Estimates for ideal, clean interfaces

estimated r2SCAN+rVV10 predicts that Pm-3m SrMg(100) on P-3m1 SiTe2(01-11) has a work of separation (WoS) of 2.28 J/m2.

estimated r2SCAN+rVV10 predicts that Pm-3n Mo3Ga(111) on Fm-3m Li2Te(111) (remark: this method failed a lab check: work of separation) has a work of separation (WoS) of 1.38 J/m2.

estimated r2SCAN+rVV10 predicts that a Re(10-10) (P63/mmc)/Hf3Al3C5(0001) (P63/mmc) stack has a work of separation (WoS) of 4.17 J/m2.

estimated r2SCAN+rVV10 gives a NbN(100) (Fm-3m)/RbSmSe2(0001) (R-3m) stack (remark: this method failed a lab check: work of separation) a work of separation (WoS) of 0.27 J/m2.

estimated r2SCAN+rVV10 gives a PdTe(0001) (P63/mmc)/KDyS2(0001) (R-3m) stack (remark: this method failed a lab check: work of separation) a work of separation (WoS) of 0.43 J/m2.

estimated r2SCAN+rVV10 gives P3121 BeF2(10-11) on F-43m Li2AgSb(110) a work of separation (WoS) of 1.07 J/m2.

estimated r2SCAN+rVV10 predicts that a Nb(110) (Im-3m)/RbLuO2(10-14) (R-3m) stack (remark: this method failed a lab check: work of separation) has a work of separation (WoS) of 0.9 J/m2.

estimated r2SCAN+rVV10 gives Pm-3m NbO(100) on Fm-3m PmPo(100) a work of separation (WoS) of 1.91 J/m2.

estimated r2SCAN+rVV10 gives a TiSe2(0001) (P-3m1)/InP(100) (F-43m) stack (remark: this method failed a lab check: work of separation) a work of separation (WoS) of 0.41 J/m2.

estimated r2SCAN+rVV10 gives a Nb(111) (Im-3m)/ThO2(110) (Fm-3m) stack (remark: this method failed a lab check: work of separation) a work of separation (WoS) of 1.94 J/m2.

estimated r2SCAN+rVV10 gives the Mo(110)/brookite-type TiO2(001) interface (remark: this method failed a lab check: a work of adhesion's change between two substrates) an interfacial cleavage energy of 2.27 J/m2.

estimated r2SCAN+rVV10 gives a ScPt3(111) (Pm-3m)/Hf(0001) (P63/mmc) stack a work of separation (WoS) of 5.04 J/m2.

estimated r2SCAN+rVV10 gives a TaB2(10-11) (P6/mmm)/MoSi2(001) (I4/mmm) stack a work of separation (WoS) of 2.63 J/m2.

estimated r2SCAN+rVV10 gives P-3m1 Co2AlSi2(01-11) on R-3m Bi2Se3(0001) (remark: this method failed a lab check: work of separation) a work of separation (WoS) of 0.67 J/m2.

estimated r2SCAN+rVV10 gives a Tb(10-10) (P63/mmc)/YB2(10-11) (P6/mmm) stack a work of separation (WoS) of 2.53 J/m2.

estimated r2SCAN+rVV10 gives a Ni2Ge(101) (Pnma)/As2S3(010) (P21/c) stack (remark: this method failed a lab check: work of separation) a work of separation (WoS) of 1.1 J/m2.

estimated r2SCAN+rVV10 gives a LaPd3(100) (Pm-3m)/AgCd2GaS4(100) (Pmn21) stack (remark: this method failed a lab check: work of separation) a work of separation (WoS) of 1.78 J/m2.

estimated r2SCAN+rVV10 gives a Nb3S4(10-10) (P63/m)/Co(110) (Fm-3m) stack a work of separation (WoS) of 2.17 J/m2.

estimated r2SCAN+rVV10 gives a VIr3(111) (Pm-3m)/TiSi2(001) (Fddd) stack a work of separation (WoS) of 5.3 J/m2.

estimated r2SCAN+rVV10 gives a TaN(11-20) (P-62m)/Pd(100) (Fm-3m) stack a work of separation (WoS) of 2.48 J/m2.

estimated r2SCAN+rVV10 gives the Fe(110)/V2C(111) interface (remark: this method has passed no lab check, and failed one on pairs that react) an interfacial cleavage energy of 4.27 J/m2.

estimated r2SCAN+rVV10 gives I4/mmm In(101) on Pm-3m NdB6(111) a work of separation (WoS) of 1.01 J/m2.

estimated r2SCAN+rVV10 gives an YGe(001) (Cmcm)/ZnS(100) (F-43m) stack (remark: this method failed a lab check: work of separation) a work of separation (WoS) of 1.5 J/m2.

estimated r2SCAN+rVV10 gives the Pt3Sn(111)/rutile-type GeO2(110) interface (remark: this method failed a lab check: a work of adhesion's change between two substrates) an interfacial cleavage energy of 0.86 J/m2.

estimated r2SCAN+rVV10 gives Fm-3m HfO2(111) on Fm-3m Rb2TeCl6(111) a work of separation (WoS) of 0.37 J/m2.

estimated r2SCAN+rVV10 predicts that P4/mmm FeNi(001) on Ibam SiSe2(110) (remark: this method failed a lab check: work of separation) has a work of separation (WoS) of 0.7 J/m2.

estimated r2SCAN+rVV10 gives Pm-3n Mo3Si(110) on P4/mmm MnPd(001) a work of separation (WoS) of 4.46 J/m2.

estimated r2SCAN+rVV10 predicts that a MoO2(101) (P42/mnm)/VTc(111) (Pm-3m) stack has a work of separation (WoS) of 3.78 J/m2.

estimated r2SCAN+rVV10 gives Cmcm Y3Ge4(001) on Fm-3m MgO(100) (remark: this method failed a lab check: work of separation) a work of separation (WoS) of 0.67 J/m2.

estimated r2SCAN+rVV10 gives P6/mmm YCu5(11-21) on I4/mcm CoSn2(110) a work of separation (WoS) of 2.48 J/m2.

estimated r2SCAN+rVV10 predicts that a Ni3Si(100) (Pm-3m)/ThNi2(0001) (P6/mmm) stack has a work of separation (WoS) of 4.53 J/m2.

estimated r2SCAN+rVV10 predicts that a FeAl6(100) (Cmcm)/LuRh2(110) (Fd-3m) stack has a work of separation (WoS) of 4.33 J/m2.